Approximate values: calculated results with some random noise added.

For Pd diffusing interstitially in ordered ferroelectric HfZrO4 (q = +2), the E_mig along [1 0 0] at the approximate r2SCAN level of theory is 2.1 eV.
If approximate r2SCAN is used for the O–O complex (O_i–O_i) in monoclinic HfO2 (remark: O_i–O_i(0) is lower with its parts further apart), the resulting donor level (+/0) above Ev is about 0.63 eV.
If you need the pairing energy (neutral defects, > 0 is attractive) for C on B's site next to S on N's site in BN (F-43m) (remark: C_B–S_N(0) can rearrange into a lower defect; C_B–S_N can rearrange into a lower defect), approximate HSE06 gives 2.57 eV.
Result for vacancy-assisted diffusion of substitutional Ru on Nb sites in Nb, approximate r2SCAN level, impurity-vacancy binding energy (positive for attraction): 0.2 eV.
The table lists the approximate HSE06 3D migration barrier for vacancy-assisted diffusion of substitutional B on Ga sites in GaP (q = -3) (remark: The lowest form's or the saddle's largest moves, in the smaller cell and then in HSE06, add up to over 0.8 Å, so HSE06's value is less sure) as 3.2 eV.
The conduction-band offset (MgTiO3 minus Ga2O3) that approximate r2SCAN+rVV10 with HSE06 band edges assigns to R-3 MgTiO3(0001) on R-3c Ga2O3(0001) is about 0.02 eV.
At the approximate r2SCAN level, the metastable double donor level (2+/+) above Ev for Mg on In's site next to a vacancy of P in zinc-blende InP (F-43m) is 0.14 eV.
According to approximate HSE06, the acceptor level (0/-) below Ec for Zr replacing Hf in monoclinic HfO2 equals about 0.97 eV.
The short answer is that the approximate r2SCAN+rVV10 with HSE06 band edges ΦBn for P4/mmm CuAu(110) on Pnma BaCu2Se2(100) (remark: this method failed a lab check: a barrier's change between two metals on one substrate) is about 1.14 eV.
Based on approximate HSE06, the solute segregation energy ΔE_seg referenced to a bulk-like site in Si for S in place of Ge or Si at the interface of Si0.5Ge0.5 on Si(111) (1.95×10¹⁴ per cm²) (remark: the alloy is an ordered stand-in) is estimated at about -0.12 eV.
[approximate r2SCAN with HSE06 band edges] The ΦBn for TaPt2/BeTe (001) (remark: this method failed its lab check) is 2.44 eV.
We consider Sb in place of Ge or Si at the interface of Si0.5Ge0.5 on Si(001) (1.69×10¹⁴ per cm²) (remark: the alloy is an ordered stand-in), for which the approximate r2SCAN solute segregation energy ΔE_seg referenced to a bulk-like site in Si is about 0.06 eV.
Turning to the AlSb/In0.125Ga0.875As0.25Sb0.75 heterojunction (substrate: InAs(001)), the approximate HSE06 with spin–orbit coupling conduction-band offset (In0.125Ga0.875As0.25Sb0.75 minus AlSb) amounts to -0.80 eV.
This section concerns the La–F complex (La_Zr–F_O) in monoclinic HfZrO4 (Pc, long-range-ordered alloy), whose E_rel (lowest found at r = 4.79 Å, q = 0, zero at the nearest pair) in approximate r2SCAN is about 0.20 eV.
Within approximate r2SCAN+rVV10 with HSE06 band edges, the conduction-band offset (GeSe minus AgAlTe2) for an orthorhombic GeSe (001)/tetragonal AgAlTe2 (101) heterostructure comes to -0.5 eV.
Q: What is the approximate r2SCAN (VASP, relaxed) electron barrier height shift for the sulfur impurity in a cavity of the amorphous Ti0.50Si0.50 overlayer at its contact with the silicon substrate (site 1, neighbouring 2 Ti and 3 Si, sample 23)? A: about -0.12 eV.
